Estimated by a model fitted to DFT

InP (F-43m), interstitial Au atoms, q = +1, zinc-blende; ML-r2SCAN; long-range migration barrier 0.7 eV
bixbyite In2O3, W substituting In and migrating via a In vacancy in the 0 charge state; ML-r2SCAN; migration enthalpy 3.31 eV